Rough figures, taken from calculations and perturbed at random.

The approximate r2SCAN number for the segregation free energy at grain boundaries (ΔF_seg) of vanadium dissolved in Al at 850 K is about -0.29 eV.
In the case of F on O's site next to Mg on Al's site in α-Al2O3 (R-3c), the lowest energy found relative to the nearest-neighbour configuration for defects 3.22 Å apart in charge state 0 from approximate r2SCAN is about 0.3 eV.
According to approximate r2SCAN, the segregation energy relative to bulk silicon for Ge on (001) Si with Bi substitution for either Ge or Si at the interface (areal density 1.69 × 10¹⁴ cm⁻²) equals about 0.0 eV.
Based on approximate r2SCAN, the energy change on moving the impurity from the main interface site to the Si site in the bulk of Si0.75Ge0.25 for C in place of Ge or Si at the interface of Si0.75Ge0.25 on Si(001) (1.69×10¹⁴ per cm²) (remark: the alloy is an ordered stand-in) is estimated at 0.16 eV.
Turning to F dissolved in Ru at 650 K, the approximate r2SCAN segregation free energy at grain boundaries (ΔF_seg) amounts to -1.86 eV.
The value we adopt for the approximate r2SCAN segregation energy from bulk In0.5Ga0.5As of Cu as an interstitial at the interface of In0.5Ga0.5As on InP(001) (0.72×10¹⁴ per cm²) is 0.0 eV.
The value we adopt for the approximate r2SCAN+rVV10 work of separation W_sep of a film of HfO2 (110) (Fm-3m) on InP (110) (F-43m) is 0.9 J/m².
System: N interstitial migration in bixbyite In2O3 (Ia-3, #206, charge state +3); functional: approximate r2SCAN; migration barrier in all three dimensions: 0.49 eV.
Estimated E_c − ε(0/2−) for La substituting for Zr complexed with Al substituting for Zr (La_Zr–Al_Zr) in ordered Hf0.5Zr0.5O2 (Pc, #7, ordered mixed crystal) (remark: the host may rearrange around Al_Zr–La_Zr(0)) (approximate HSE06): 3.9 eV.
If approximate HSE06 + SOC is used for Ga for Si in the film (site 1, with 4 Ti and 3 Si as neighbours) at a contact of amorphous Ti0.50Si0.50 on Si, sample 3, the resulting segregation energy relative to the bulk is -1.1 eV.
Approximate r2SCAN grain boundary segregation energy per defect for a Σ9(221) grain boundary in Ir with O in hole 1: about -0.78 eV.
